Surrogate-model predictions

InGaZnO4 in P2/m, Ga_Zn-P_In pair, an ordered alloy; ML-predicted HSE06; binding energy (positive if they attract) (Ga_Zn(+1) + P_In(0) → Ga_Zn–P_In(+1)): 0.19 eV
polar orthorhombic HfO2, N substituting for O paired with a missing Hf atom; surrogate HSE06 (remark: shallow levels aren't counted); transition level above valence band (+3/0): 2.13 eV
SiC, In substituting C and migrating via a C vacancy in the 0 charge state, 3C; estimated r2SCAN; migration enthalpy: 6.65 eV
bixbyite Sc2O3, extra Cu atom between lattice sites paired with one Ge atom in place of a host Sc atom at nearest-neighbour distance; estimated HSE06 (remark: shallow levels aren't counted); thermodynamic -2/-3 level above the valence band: 5.67 eV
monoclinic ZrO2, single N interstitial next to an extra Na atom between lattice sites; estimated HSE06 (remark: shallow levels aren't counted); position of the +2/0 level above the VBM: 2.29 eV
wurtzite AlN, substitutional As on the N sublattice next to Zr in place of one Al atom; ML-estimated HSE06 (remark: shallow levels aren't counted); transition level for +3/+2 relative to the VBM: 0.32 eV
hexagonal BN, first-neighbour pair formed by substitutional Na on the B site and the Al-on-B substitution; ML-predicted HSE06 (remark: shallow levels aren't counted); 0/-1 charge-state transition energy above the VBM: 2.28 eV
rutile SnO2, Ta-on-Sn substitution paired with an extra Ni atom between lattice sites at nearest-neighbour distance; ML-estimated HSE06; binding energy associated with Ta_Sn(+1) + Ni_i(+1) → Ta_Sn–Ni_i(+2): -0.36 eV
wurtzite BeO in P63mc, nearest-neighbor pair of Cl at an O site and As on the O site; ML-estimated HSE06 (remark: shallow levels aren't counted); energy of the +4/+3 transition above the valence band top: 0.17 eV
TiO2 in P42/mnm, vacancy-mediated Se diffusion, rutile, on O's site, paired with a vacancy of O, charge +2; surrogate HSE06; activation energy for migration: 1.83 eV
zircon, ZrSiO4, nearest-neighbor pair of a Fe atom at an interstitial site and Re substituting for Zr; surrogate HSE06; binding energy for Re_Zr(+2) + Fe_i(+1) → Re_Zr–Fe_i(+3): -0.34 eV
α-quartz SiO2, Ga_i in charge state +1; ML-predicted r2SCAN; migration enthalpy: 0.24 eV
bixbyite In2O3 in Ia-3, Zn on In's site next to interstitial Li; surrogate HSE06; complex binding energy with E_F at the conduction band's bottom: 0.78 eV
zinc-blende GaP in F-43m, nearest-neighbour pair of Zn at a site normally held by Ga and Ge at a site normally held by Ga; estimated HSE06; binding energy at E_F = mid-gap: 0.36 eV
hexagonal La2O3, substitutional Hf on the La site adjacent to interstitial Li; estimated HSE06; complex binding energy for total charge -2: 0.28 eV
diamond cubic Si in Fd-3m, nearest-neighbor pair of a Li interstitial and Te in place of one Si atom; ML-HSE06; binding energy (positive if they attract) (between neutral defects): 0.43 eV
wurtzite ZnO, extra C atom between lattice sites with one Br atom in place of a host O atom as its nearest neighbour; surrogate HSE06; binding energy for E_F pinned at mid-gap: -0.66 eV
rhombohedral LaAlO3, S-on-O substitution next to a single F atom replacing O; ML-estimated HSE06; complex binding energy for total charge +1: 0.19 eV
zinc-blende GaAs, substitutional Mg on the Ga site with one Ga atom in place of a host As atom as its nearest neighbour; surrogate HSE06 (remark: shallow levels aren't counted); energy of the -1/-2 transition above the valence band top: 1.11 eV
wurtzite GaN, complex of Lu substituting for Ga and substitutional Li on the Ga site at nearest-neighbour separation; ML-HSE06 (remark: shallow levels aren't counted); transition level below conduction band (0/-1): 2.54 eV
germanium, Pd substituting Ge and migrating via a Ge vacancy with charge 0; surrogate r2SCAN; kinetic barrier to long-range diffusion: 0.87 eV
MgO in Fm-3m, single Ga atom replacing O as a nearest neighbour of the P_Mg substitutional defect; ML-HSE06; binding energy (positive if they attract) (Ga_O(+1) + P_Mg(+2) → Ga_O–P_Mg(+3)): 2.28 eV
α-Al2O3, first-neighbour pair formed by Si occupying one Al site and Sb occupying one Al site; surrogate HSE06 (remark: shallow levels aren't counted); ε(-1/-3) referenced to the valence band edge: 7.33 eV
CaF2, Cu atom at an interstitial site in the 0 charge state, fluorite-type; estimated r2SCAN; migration barrier: 0.81 eV